Estimates, from a fitted model

Columns: ML-estimated electrical resistivity [μΩ cm]; ML-estimated bulk modulus [gigapascals]; ML-estimated enthalpy of formation ΔH_f [eV/atom]; ML-estimated volume per atom [Å³]; ML-estimated thermal conductivity [W/(m K)]
Na(NiS)$_{2}$: 137 58 -0.68 16.1 7.2
BaMn2Co2: 194 54 0.02 19.4 3.81
Pr$_{2}$B$_{3}$ (praseodymium boride): 74 110 -0.52 15.5 19.3
Ca$_{2}$LiZrN$_{2}$ (calcium lithium zirconium nitride): 58 80 -1.07 16.8 15.9
Al$_{0.95}$Ge$_{0.05}$ (aluminum germanide): 7.8 77 -0.06 16.9 99
intermetallic Gd$_{0.85}$La$_{0.15}$: 141 35 -0.08 34 6.7
ordered Mg$_{0.75}$Cd$_{0.25}$Co: 44.4 90 -0.04 15.6 19.5
La2Si2Ge4Se (space group Cmmm): 69 76 -0.71 22 12.1
BaLi$_{2}$Co$_{6}$Ge$_{4}$ (barium lithium cobalt germanide): 40.8 90 -0.30 14.9 13.4
Rb$_{0.9}$Cu$_{0.1}$Ni$_{2}$Se$_{2}$ (rubidium copper nickel selenide): 181 37 -0.60 21 3.83
TiGe (titanium germanide): 98 130 -0.68 16.1 7.8
intermetallic NiCrBi: 117 100 -0.06 17.8 8.9
CsFe$_{2}$P$_{2}$ (cesium iron phosphide): 222 48 -0.57 21 4.31
PdWSe$_{2}$ (palladium tungsten selenide): 256 90 -0.43 18.8 3.75
thulium nickel carbide TmNi3C2: 71 180 -0.32 11.4 14.2
Er$_{0.04}$Ho$_{0.96}$Ge$_{2}$Ir: 114 140 -0.83 18.5 8.4